Machine-learning estimates for materials that may not exist (not simulated directly)

Q: What does ML-r2SCAN+rVV10 with HSE06 band edges give for F-43m GaSb(100) on F-43m SiC(110)?
A: The VBM of the film relative to the substrate is 1.58 eV.

Task: estimate the ML-r2SCAN+rVV10 with HSE06 band edges result for Fd-3m C(100) on F-43m AlAs(100).
Answer: VBM of the film relative to the substrate -0.01 eV

Q: What does ML-r2SCAN+rVV10 with HSE06 band edges give for the ZnS(110) (F-43m)/GdTaO4(001) (P2/c) heterointerface (remark: 4f levels left out)?
A: The VBM of the film relative to the substrate is 2.22 eV.

Q: What does ML-r2SCAN+rVV10 with HSE06 band edges give for the KH(100) (Fm-3m)/Bi2O2S(110) (Pnnm) heterointerface?
A: The VBM of the film relative to the substrate is -0.40 eV.

Task: estimate the ML-r2SCAN+rVV10 with HSE06 band edges result for the Ta2O5(100) (C2/c)/GeC(111)B (F-43m) heterointerface.
Answer: VBM of the film relative to the substrate -2.78 eV

Q: What does ML-r2SCAN+rVV10 with HSE06 band edges give for P-3m1 HfSe2(0001) on 6H SiC(0001)B?
A: The VBM of the film relative to the substrate is 0.06 eV.

Task: estimate the ML-r2SCAN+rVV10 with HSE06 band edges result for R-3c Fe2O3(0001) on P63/mmc WSe2(0001).
Answer: VBM of the film relative to the substrate -0.80 eV

Q: What does ML-r2SCAN+rVV10 with HSE06 band edges give for the GeTe(100) (Fm-3m)/AlInAs2(100) (P-4m2) [zincblende (110)] heterointerface, lattice match 2?
A: The VBM of the film relative to the substrate is 0.79 eV.

Q: What does ML-r2SCAN+rVV10 with HSE06 band edges give for Pm-3m KMgF3(100) on Fm-3m Rb2TeCl6(111)?
A: The VBM of the film relative to the substrate is -2.64 eV.

Q: What does ML-r2SCAN+rVV10 with HSE06 band edges give for the HoAuSn(110) (F-43m)/SrTiO3(110) (Pm-3m) heterointerface (remark: 4f levels left out)?
A: The VBM of the film relative to the substrate is 3.31 eV.

Task: estimate the ML-r2SCAN+rVV10 with HSE06 band edges result for the K2MgH4(001) (I4/mmm)/MoS2(0001) (P63/mmc) heterointerface.
Answer: VBM of the film relative to the substrate 0.56 eV

Task: estimate the ML-r2SCAN+rVV10 with HSE06 band edges result for Fm-3m AgCl(110) on Pnma SnSe(100).
Answer: VBM of the film relative to the substrate -1.01 eV